CoCr2Pd13Pt4Ti2 (I-42m) / ML-r2SCAN / predicted Eg^SOC: 0.00 eV
Cd3Mn15S40Zr10 (I4mm) / ML-r2SCAN / bare intraband plasma frequency ħω_p: 1.03 eV
B12H10Mg2N16 (P-1) / ML-r²SCAN+rVV10 shifted to the HSE06 gap / long-wavelength refractive index: 1.76
AsBrMgO2 (P21/m) / ML-r²SCAN+rVV10 / electron density-of-states effective mass: 1.70 m_e
Cl6O24Se3Te (Immm) / ML-r²SCAN+U shifted to the HSE06 gap / direct absorption onset at α = 10 μm⁻¹: 4.87 eV
Mn3Se22W7Zr (P-3m1) / ML-r²SCAN+rVV10 (remark: probably metallic, and in good metals electrons carry most of the heat) / glass limit of κ_lat: 0.514 W/m·K
Fe24Ge8U3W9 (P63/m) / ML-r2SCAN / largest atomic magnetic moment: 2.84 μ_B
Co5Rh7Sc (Imm2) / ML-r2SCAN / inverse volume compressibility: 205 GPa
O4V3 (I41/amd) / ML-r²SCAN+U / electron m* (∥ c): 7.0 m_e
Cd4Nb2O9 (P3c1) / ML-r²SCAN+U / predicted minimum direct band gap: 2.72 eV
CaCu2Pd (Cmcm) / ML-r2SCAN / DOS(EF): 0.352 per eV per atom
As2Ga4Pt9Rh13 (P-3m1) / ML-r2SCAN / net magnetic moment μ: 0.000 μB per atom
ClN3Nb2 (C2/m) / ML-r2SCAN / net magnetic moment μ: 0.000 μB per atom
Bi4Ca10Pt (I4/m) / ML-r²SCAN+SOC / spin splitting ΔCB: 0.0 meV
Hg9S6Se6Sr2 (P21/c) / ML-r²SCAN+rVV10 / electron m* (∥ c): 0.226 m_e
AuCaF5 (P-1), at 300 K / ML-r2SCAN / frequency below which phonons contribute 90% of κL: 257 cm^-1
MnInCl3 (Pnma) / ML-r²SCAN+U+rVV10 / relative change in magnetic moment per unit volumetric strain, (dM/M)/(dV/V): 0.03
BaSi6 on Si(110), with segregated Te / ML-r²SCAN with HSE06 band edges (remark: this method failed a lab check) / p-SBH: 0.68 eV
Al4Co9Fe4Ga2Sc2 (I-4m2) / ML-r2SCAN / ρ0 × λ: 18.5 ×10⁻¹⁶ Ω m²
CuBi2PBrCl3 (P-1), at 300 K / ML-r2SCAN / coherence contribution to lattice thermal conductivity in percent: 14.4
C9Dy2Hf3Y4 (P-3m1) / ML-r2SCAN / ε2^inter(0.5 eV): 38.5
AsNi2PS2 (C2/c) / ML-HSE06 / predicted Eg^SOC: 0.84 eV
GeO5ZnZr (C2/c) / ML-r²SCAN+SOC / spin splitting of the valence band: 0.00 meV
AgBa2Rh4Sb3 (P-4m2) / ML-r2SCAN / R at λ = 650 nm: 50.5 %
CdBiO2I (Cmcm) / ML-r2SCAN / Fröhlich α (electrons): 1.81
tetragonal SnO(001)/orthorhombic InGaN2(100) [wurtzite (11-20)] interface / ML-r²SCAN+rVV10 / shortest interfacial contact distance: 2.42 Å
AlMg3P3 (Cmce) / ML-r²SCAN+rVV10 / electron m* (∥ c): 0.45 m_e
Lu3Ni2O6 (I4/mmm) / ML-r²SCAN+U / mean phonon frequency: 306 cm^-1
weberite Ca2O7Sb2 / ML-r2SCAN / frequency of the uppermost LO branch as q → 0: 831 cm^-1
Ba16CuO48Sr7W8 (P-1) / ML-HSE06 / largest atomic magnetic moment: 0.74 μ_B
Cl4KNa3 (Cmmm) / ML-HSE06 / predicted minimum direct band gap: 6.56 eV
S5Se2 (P2/c) / ML-r²SCAN+rVV10 / net magnetic moment μ: 0.000 μB per atom